SrCa<sub>5</sub>S<sub>6</sub> (C2/m, No. 12) was studied in ML-HSE, where its electronic dielectric constant equals 4.44.
Within ML-r²SCANh, La<sub>2</sub>CdO<sub>2</sub>Se<sub>2</sub> (Pmn2<sub>1</sub>, No. 31) is found to have an electronic dielectric constant of 5.62.
Within ML-r²SCAN+U and HSE06, Co<sub>3</sub>Fe<sub>7</sub>SbO<sub>16</sub> (P6<sub>3</sub>mc, No. 186) is found to have an electronic dielectric constant of 5.00.
CsCeZnS<sub>3</sub> (Cmcm, No. 63) was studied in ML-HSE, where its electronic dielectric constant equals 4.14.